Machine-learning estimates, not calculations

[estimated HSE06] zinc-blende ZnS, Zr in interstitial configuration, q = +2: diffusion barrier = 1.42 eV
[estimated HSE06] diamond, Ni_C–V_C complex with charge 0: kinetic barrier to long-range diffusion = 7.94 eV
[ML-r2SCAN] cubic BN, interstitial Au with charge +1: rate-limiting migration barrier = 1.33 eV
[surrogate HSE06] 4H-SiC, Lu_Si–V_Si pair, q = -1: migration barrier = 4.73 eV
[ML-estimated r2SCAN] GaN (P63mc), B_int carrying total charge -1, wurtzite: migration barrier = 1.71 eV
[estimated r2SCAN] tetragonal ZrO2, B interstitial with charge -1: hopping barrier for long-range diffusion = 1.62 eV
[surrogate r2SCAN] GaSb (F-43m), tantalum hopping via vacancies, zinc-blende, on Ga's site, paired with a vacancy of Ga, charge -2: energy barrier for diffusion (excluding formation) = 1.9 eV
[ML-estimated r2SCAN] TaN (P-6m2), vacancy-mediated carbon diffusion, WC-type, on Ta's site, paired with a vacancy of Ta: hopping barrier for long-range diffusion = 3.87 eV
[ML-predicted r2SCAN] Si3N4, +2 state of interstitially diffusing Te, β-phase: migration barrier = 0.22 eV
[surrogate r2SCAN] HfO2 (Pca21), 0 state of S interstitial, polar orthorhombic: long-range migration barrier = 0.95 eV
[surrogate r2SCAN] fluorite CaF2, Pt atom at an interstitial site, q = +2: migration barrier = 2.17 eV
[estimated r2SCAN] BeO, 0 state of W on Be moving with a neighbouring V_Be, wurtzite: rate-limiting migration barrier = 2.92 eV